Machine-learning estimates, not calculations

[ML-estimated r²SCAN+rVV10] Tm2O2S(0001) [P-3m1] grown on 6H SiC(0001)B: separation work = 1.9 J m-2
[ML-estimated r²SCAN+rVV10] Pt3Sn(111) bonded to CaO(001) (remark: this method failed a lab check: a work of adhesion's change between two substrates): ideal work of separation (W_sep) = 1 J m-2
[ML-estimated r²SCAN+rVV10] MnPS3(001) [C2/m] grown on CsAgO(100) [I4/m]: separation work = 0.2 J m-2
[ML-estimated r²SCAN+rVV10] P3121 IrGe4(0001) on P63/mmc Mg(10-10): separation work = 2.2 J m-2
[ML-estimated r²SCAN+rVV10] P-62m TaN(10-10) on Fm-3m ScB12(111): separation work = 5.4 J m-2
[ML-estimated r²SCAN+rVV10] NiB(010) [Cmcm] grown on AuSn(10-10) [P63/mmc]: separation work = 1.6 J m-2
[ML-estimated r²SCAN+rVV10] Ta2Si(112) [I4/mcm] grown on HoHg(100) [Pm-3m]: separation work = 3.2 J m-2
[ML-estimated r²SCAN+rVV10] AlSb(110) [F-43m] grown on YF3(010) [Pnma]: separation work = 0.6 J m-2